Calculated results with some random noise added

At the approximate HSE06 hybrid DFT level, a nearest-neighbor Ti_Hf–V_Hf pair in HfO2 [Pca21] (remark: the host may rearrange around Ti_Hf–v_Hf(0); the host may rearrange around Ti_Hf–v_Hf(-1); Ti_Hf–v_Hf can rearrange into a lower defect) shows an acceptor level (0/-) above E_v of 1.44 eV.
At the approximate HSE06 hybrid DFT level, a nearest-neighbor N_O–V_O pair in sinoite (Si2N2O) shows an acceptor level (0/-) above E_v of 2.59 eV.
According to approximate HSE06 hybrid DFT, a nearest-neighbor Y_Hf–Y_Hf pair in HfZrO4 [Pc] (an ordered alloy) has a transition level (0/2-) above E_v of 0.74 eV.
According to approximate HSE06 hybrid DFT, a nearest-neighbor C_O–Ca_Zr pair in baddeleyite (ZrO2) has a double acceptor level (-/2-) above E_v of 3.4 eV.
At the approximate HSE06 hybrid DFT level, a nearest-neighbor Be_Ga–Li_Ga pair in monoclinic Ga2O3 (remark: the host may rearrange around Be_Ga–Li_Ga(+2); the host may rearrange around Be_Ga–Li_Ga(+1)) shows a double donor level (2+/+) above E_v of -0.06 eV.
At the approximate HSE06 hybrid DFT level, a nearest-neighbor V_S–H_i pair in tungstenite (WS2) [P63/mmc] shows a donor level (+/0) above E_v of 0.26 eV.
According to approximate HSE06 hybrid DFT, a nearest-neighbor In_Ga–Mg_Ga pair in GaN (remark: a level of In_Ga–Mg_Ga(0) may be missing) has an acceptor level (0/-) above E_v of -0.03 eV.
At the approximate HSE06 hybrid DFT level, a nearest-neighbor N_P–O_P pair in GaP shows a donor level (+/0) above E_v of 1.02 eV.
According to approximate HSE06 hybrid DFT, a nearest-neighbor C_B–C_N pair in h-BN has a donor level (+/0) above E_v of 0.49 eV.
At the approximate HSE06 hybrid DFT level, Sn on Si's site next to interstitial Si in diamond cubic Si [Fd-3m] shows an acceptor level (0/-) above E_v of 1.03 eV.
At the approximate HSE06 hybrid DFT level, a nearest-neighbor N_O–N_O pair in rutile GeO2 [P42/mnm] shows an acceptor level (0/-) above E_v of 2.04 eV.
At the approximate HSE06 hybrid DFT level, a nearest-neighbor Sc_Al–Y_Al pair in AlN shows a donor level (+/0) above E_v of -0.14 eV.